ML-r²SCAN predicts that trigonal In6Pt2Zn (space group #156) has a bulk modulus K of 80 GPa. ML-r2SCAN with HSE06's shift predicts that amorphous As8Sb10Se45Te37 (remark: a learned potential made the glass; this method failed a lab check) has an estimated Tauc bandgap E_g of 0.81 eV. ML-r2SCAN with HSE06 band edges gives AuGa on top of diamond(001) (remark: this method failed a lab check) an electron Schottky barrier of 4.65 eV. ML-r²SCAN gives the (001) tetragonal La2Li2O10Si3 surface (space group #139) (from the bulk band edges) an IP of 5.91 eV. ML-r²SCAN gives Cd in Cu at 900 K a grain-boundary segregation free energy ΔG_seg of -0.49 eV. ML-r2SCAN+rVV10 with HSE06 band edges gives Cu(001) on NaF(110) (rock salt structure) an electron Schottky barrier of 3.41 eV. ML-HSE predicts that a missing copper atom in wurtz-stannite Cu2HgSe4Si (remark: further charges may be stable) has a (0/1-) level relative to the valence band maximum of 0.04 eV. ML-HSE06 + SOC gives the Ge0.78125Si0.21875–Ge0.5Si0.5 heterointerface, coherently strained to (001)-oriented GaAs0.6875P0.3125 (remark: this method failed a lab check) a VBM of Si0.21875Ge0.78125 relative to Si0.5Ge0.5 of 0.25 eV.